Values estimated by a neural network for known or invented materials (not calculations):

Ga<sub>2</sub>Sr<sub>3</sub>As<sub>4</sub> [#58] by ML-r2SCAN+rVV10 -> ⟨ω<sub>ph</sub>⟩ 139 cm^-1
TaCuO<sub>3</sub> [#62] by ML-r2SCAN+U -> ⟨ω<sub>ph</sub>⟩ 315 cm^-1
Sc2MoTeO8 [Cmmm] by ML-DFT-r2SCAN -> ⟨ω<sub>ph</sub>⟩ 364 cm^-1
YPSe<sub>4</sub> [#142] by ML-DFT-r2SCAN -> ⟨ω<sub>ph</sub>⟩ 172 cm^-1
AsSeCl [#14] by ML-r2SCAN+rVV10 -> ⟨ω<sub>ph</sub>⟩ 154 cm^-1
C<sub>10</sub>H<sub>8</sub>SrN<sub>6</sub>O<sub>4</sub>S<sub>2</sub> [#2] by ML-r2SCAN+rVV10 -> ⟨ω<sub>ph</sub>⟩ 934 cm^-1
Ag2SnSe3 [Imm2] by ML-DFT-r2SCAN -> ⟨ω<sub>ph</sub>⟩ 115 cm^-1
Mg2NiGe [R3m] by ML-DFT-r2SCAN -> ⟨ω<sub>ph</sub>⟩ 193 cm^-1
thoreaulite (Ta<sub>2</sub>SnO<sub>6</sub>) by ML-DFT-r2SCAN -> ⟨ω<sub>ph</sub>⟩ 347 cm^-1
paradamite (Zn<sub>2</sub>AsO<sub>5</sub>H) by ML-DFT-r2SCAN -> ⟨ω<sub>ph</sub>⟩ 529 cm^-1
IrLaMgH<sub>6</sub> [#216] by ML-DFT-r2SCAN -> ⟨ω<sub>ph</sub>⟩ 803 cm^-1
Hg<sub>3</sub>B<sub>2</sub>S<sub>6</sub> [#167] by ML-r2SCAN+rVV10 -> ⟨ω<sub>ph</sub>⟩ 277 cm^-1